A fitted model's guesses for known or invented materials (not first-principles results).

* V/AlN(101̄0) interface: ML-r2SCAN with HSE06 band edges (remark: this method failed a lab check) Ec − EF at the interface 2.40 eV